Values estimated by a neural network for materials that may not exist.

* orthorhombic Ni(OH)F (Pnma): ML-r²SCAN electronic contribution to the dielectric constant 3.08